Estimates, from a fitted model

For each compound: ML-estimated band gap [electron volts]; ML-estimated energy of formation [eV per atom]
BaAg₂Sn₀.₉Zr₀.₁Se₄, 1.41, -0.85
V₃Na₂S₆, 0.60, -1.17
Lu0.04La0.96CuTeO, 2.29, -2.05
K₀.₉₆In₀.₀₄Cl, 7.15, -2.20
PtAs1.94Sb0.06, 0.50, -0.60
B14O20(SO4), 7.14, -2.55
NbAg₃S₃Te, 2.04, -0.47
Ba₃Gd₂P₃.₉₄As₀.₀₆S₁₆, 3.43, -1.40
Ag₇.₉Cu₀.₁GeS₆, 1.20, -0.20
Cs2NaInBr6, 3.53, -1.70
Y₀.₉₆Fe₀.₉₄Mn₀.₀₆O₃, 2.03, -2.86
Ag₆Ti₃K₆C₂S₁₅, 1.77, -0.92
Al₀.₃₆In₅.₆₄P₅Sb, 1.08, -0.31
CaCo2O2, 1.28, -1.69
SnGaPO4, 3.67, -2.08
SrMg₀.₉₉Ba₀.₀₁SnSe₄, 2.01, -1.25